A fitted model's guesses for materials that may not exist (not simulated directly)

With ML-r2SCAN+rVV10, we obtain for LuPS4 in bilayer form (remark: this method failed a lab check) a reversible work of separation per unit interface area of 0.228 J/m2. Calculations on interstitial hydrogen in AgInTeS (Cc, #9) with ML-HSE06 (remark: further charges may be stable) yield a (+1/0) CTL above the VBM of 1.16 eV. With ML-r2SCAN+rVV10 with HSE06 band edges, we obtain for monolayer MoSe2 on Mo(111) (remark: this method failed a lab check) an Ec − EF at the interface of 0.74 eV. Calculations on Te4Zr3TiO12 (R3m, #160) with ML-HSE06 yield a static εr of 20.3.